Formula  Space group  Functional  Stiffness matrix element C12 [GPa]
Al4Cr2Co3W3  P4/mmm  ML-DFT (r2SCAN)  96
Ba2WV2O8(OMg)  P2_1/m  ML-r2SCAN+U  86
AuPtHf2  R3m  ML-DFT (r2SCAN)  144
TiNiB3  Cmcm  ML-DFT (r2SCAN)  139
Ru3Cr2Rh  P4/mmm  ML-DFT (r2SCAN)  146
Y4AlCr3Co4Ag12  P-6m2  ML-DFT (r2SCAN)  68
CaTi5O11  Pnma  ML-r2SCAN+U  123
MnNi3Al  C2/c  ML-DFT (r2SCAN)  134
NiSn12As2Se33  C2  ML-r2SCAN+rVV10 and r2SCAN  17
CsYIr4Si4  P4/mmm  ML-DFT (r2SCAN)  87
BaSr2CaS4  P2/m  ML-r2SCAN+rVV10  30
CaAg2Zn  Cmcm  ML-DFT (r2SCAN)  46
C24H26Cl2CuN4O16  P-1  ML-r2SCAN+rVV10  11
Mg6ZnCo2B6O18  C2/c  ML-r2SCAN+U  99
ScMg8Au6  R-3  ML-DFT (r2SCAN)  58
Zr2Pd4Au3  I-4  ML-DFT (r2SCAN)  145
LaZrGe3  P6_3/mmc  ML-DFT (r2SCAN)  61
BiPtSbO6  P-31c  ML-DFT (r2SCAN)  143
CrCoB  P-1  ML-DFT (r2SCAN)  144
Al2Si4Tc3Ge2Mo  P4/mmm  ML-DFT (r2SCAN)  127
CsHoBeF6  P2_1/m  ML-DFT (r2SCAN)  33
LaAsP  Cc  ML-DFT (r2SCAN)  43
Mg4Ag10PdPt  Pbam  ML-DFT (r2SCAN)  84
Gd4Al3InO12  R-3c  ML-DFT (r2SCAN)  143
K2RbP  Pmc2_1  ML-r2SCAN+rVV10  11
Sr7Co3Se2  I4/mmm  ML-r2SCAN+rVV10  19
Pb2Mn2CrO9  P-1  ML-r2SCAN+U  45
Ti3Al6Cr2MoIr5  Fmm2  ML-DFT (r2SCAN)  115
HfCu6Sb  P4/mmm  ML-DFT (r2SCAN)  105
CaAs2FeO6  R3  ML-r2SCAN+U and HSE06  75
Mg5Sc4Pt2Au6Se  P-6m2  ML-DFT (r2SCAN)  91
CaFe2Ir2  P4/nmm  ML-DFT (r2SCAN)  109